Estimates for ideal, clean interfaces

At the surrogate r²SCAN+rVV10 level, the ScSe(100)/TbAs(100) interface shows an interface separation energy of 0.78 J/m2. At the surrogate r²SCAN+rVV10 level, the MnSb(10-10)/Mo2B(001) interface shows an interface separation energy of 3.25 J/m2.